# Learned estimates of DFT results for materials that may not exist

Formula, Space group, Case, Functional, Remark, Result
Ga3Cu4(3-2-12) surface, R-3, -, ML-r²SCAN, -, work function φ 4.60 eV
Sc3TeO2, Immm, -, ML-r²SCAN, -, estimated energy gap 0.00 eV
ZnInGa6Au4, P4/nmm, -, ML-r²SCAN, -, ωp 6.25 eV
IrMn3Sc2, P63/mmc, -, ML-r²SCAN, -, ΔHf -0.47 eV/atom
RhTaSi, P21/m, -, ML-r²SCAN, -, modulus of elasticity in shear 126 GPa
SrTi4Mn3S6O6, Pm, -, ML-HSE06, -, electronic dielectric constant 6.72
"largely disordered AgRe–amorphous ZrO2 interface, interfacial oxygen 4.5 nm⁻²", -, -, ML-r²SCAN, a learned potential made the glass, unrelaxed W_sep 2.27 J/m2
orthorhombic Ir3Si4(100)/hexagonal LaCu2(10-11), -, -, ML-r²SCAN+rVV10, this method failed a lab check, work of interfacial separation 3.08 J/m2
Pd9Ni3Ti4, Amm2, -, ML-r²SCAN, -, modulus of elasticity in shear 82 GPa
Pd(100)/single-layer phosphorene junction, -, -, ML-r²SCAN+rVV10 with HSE06 band edges, this method failed a lab check, n-type Schottky barrier height 0.48 eV
"cubic Si(111) covered by rhombohedral Sb2TeSe2(0001), lattice match 2", -, -, ML-r²SCAN+rVV10 with HSE06 band edges, -, valence band step from Si to Sb2TeSe2 0.07 eV
TiAgYO4, P21, -, ML-HSE06, -, electronic dielectric constant 4.70
PtNaKF6(2-1-12) surface, P312, from the bulk band edges, ML-HSE06, -, ionization potential (IP) 8.71 eV
WScBaKO6, P3m1, -, ML-r²SCAN+U, without LO-TO splitting, maximum zone-center phonon frequency (no LO-TO splitting) 875 1/cm
R-3m RbHoO2(0001) on P63/mmc BN(0001), -, -, ML-r²SCAN+rVV10 with HSE06 band edges, 4f levels left out, valence band step from BN to RbHoO2 4.38 eV
LiLuGeO4, Imma, -, ML-r²SCAN, -, mean κ_lat at room temperature with no phonon–isotope scattering (r2SCAN phonon BTE) 6.9 W/m-K
Mg4Se3Te, Pmn21, "neutral Se vacancy, Se-rich", ML-r²SCAN+rVV10, -, ΔEf 4.47 eV
Au6CoCa, P4/mmm, -, ML-r²SCAN, -, ΔHf -0.20 eV/atom
Ti3C8, P3m1, -, ML-r²SCAN+D4, -, incompressibility 223 GPa
monolayer GaSe on NbC(100), -, -, ML-r²SCAN+rVV10, -, unrelaxed work of adhesion 0.57 J/m2
La3Sc12V6Ga2Sb, R3m, -, ML-r²SCAN, -, estimated energy gap 0.00 eV
OsTbB2(121) surface, Pnma, -, ML-r²SCAN, -, work function φ 3.92 eV
P6/mmm TaB2(10-12) on Pnnm InS(101), -, -, ML-r²SCAN+rVV10, this method failed a lab check, work of interfacial separation 2.49 J/m2
RaWAs2O8, P-1, -, ML-r²SCAN+U, -, estimated energy gap 2.27 eV